{"formula": "RbMnMo2O8", "sg": "C2/m", "xc": "ML-r²SCAN+U", "energy distance to the next-lowest conduction band with the same spin orientation [eV]": 1.43}
{"formula": "O6 Os1 Sr1 W1", "sg": "P312", "xc": "ML-r²SCAN", "energy distance to the next-lowest conduction band with the same spin orientation [eV]": 0.05}